At the ML-PBEsol+U level, V4Mo2O13 (P1) shows a birefringence of 0.379. At the ML-r2SCAN level, Hf5Mn3S (#193) shows an interband ε2 (5 eV) of 9.5. According to ML-r2SCAN+rVV10, C8H8Cl2N4Pd (#2) has a distance to the next valence band of 0.059 eV. According to ML-r2SCAN, KP2 (I4122) has a zero point energy of 38.6 meV/atom.